All values below are estimates from a machine-learned model of what the named method would give, not calculations or measurements. Some random noise has been added.

When Ir(111) on YTaO4(010) with 1.1e15 Al atoms per square centimetre between them (remark: not checked against measurements) is treated with ML-r2SCAN, the relaxed separation work (lower of the values for leaving the impurity on the film or on the substrate) is 1.13 J/m².
In ML-r2SCAN, the relaxed work of separation associated with the Pt(111)-on-SrMoO4(001) interface carrying Cl at 10.3 atoms per nm² (remark: not checked against measurements) is about 0.2 J/m².
ML-HSE06 puts the binding energy (positive if they attract) (between neutral defects) for a tungsten interstitial defect adjacent to a substitutional tantalum impurity at the silicon site (Wᵢ–Ta_Si) in 3C-SiC at 0.8 eV.
If you need the overall binding energy for a single CBe3V defect in diamond-cubic Ge (Fd-3m) (remark: all defects neutral), ML-HSE06 gives 1.9 eV.
Within ML-HSE06, the E_bind (energy cost of separating the pair) for neutral defects for a Cd–Hf defect pair (Cd_{Si}–Hf_{Si}) in elemental silicon-I comes to 1.1 eV.
For the In_Al–Cr_i complex in zinc-blende AlAs, the binding energy (neutral pair from neutral constituents, positive means attraction) at the ML-HSE06 level of theory is about 0.5 eV.
At the ML-r²SCAN+rVV10 level, the interfacial work of separation (both surfaces relaxed, impurity retained by the one that binds it more strongly) for Sn(100) deposited over Zr impurities at 6.3e14 cm⁻² on MoB(110) (remark: this method has passed no lab check, and failed one on pairs that react) is 2.4 J/m².
The predicted relaxed adhesion energy (work per area to split the interface, minimized over which surface keeps the impurity) for Ga(010) on ZrC(001) with F impurities at 1.0e15 cm⁻² between them (remark: this method has passed no lab check, and failed one on pairs that react), using ML-r²SCAN+rVV10, is 1.8 J/m².
Within ML-r²SCAN+rVV10, the relaxed film-substrate work of separation for In(101)/Ta2O5(111) with F impurities at 1.1e15 cm⁻² between film and substrate (remark: this method failed a lab check: a work of adhesion's change between two substrates) comes to 1.2 J/m².
We consider the complex formed by an Ag interstitial and Ti replacing Zn in wurtzite ZnO, for which the ML-HSE06 E$_{bind}$ (positive = bound) for neutral defects is 0.3 eV.
For hydrogen at the oxygen position next to gallium at the copper position (H_O–Ga_Cu) in Cu2O (Pn-3m, no. 224), the binding energy of the complex for neutral defects (positive means attraction) expected from ML-HSE06 is about 1.62 eV.
If ML-r²SCAN+rVV10 is used for the Ag(001)-on-WO2(111) interface carrying 1.8e14 atoms/cm² of O (remark: this method has passed no lab check, and failed one on pairs that react), the resulting relaxed separation work (lower of the values for leaving the impurity on the film or on the substrate) is 1.2 J/m².
Property: segregation energy per atom (most stable interface position minus a position inside the semiconductor); system: the Zr interstitial where Nb3In meets Si(111) (remark: an idealized interface); ML-r2SCAN value: -3.01 eV.
The segregation energy per atom (most stable interface position minus a position inside the semiconductor) obtained with ML-r2SCAN for the TaV2/Si(110) heterointerface hosting substitutional N (remark: an idealized interface) is -2.10 eV.
The pairing energy (neutral defects, positive = bound) that ML-HSE06 assigns to In on Si's site next to N on Si's site in zinc-blende SiGe (F-43m, an ordered alloy) is 1.59 eV.
In ML-r²SCAN+rVV10, the relaxed work of separation (impurity left on the energetically preferred surface) associated with a layer of Cu(111) on a substrate of NiGe(011) with 2.8e14 O atoms per square centimetre sandwiched between them (remark: this method has passed no lab check, and failed one on pairs that react) is 2.0 J/m².
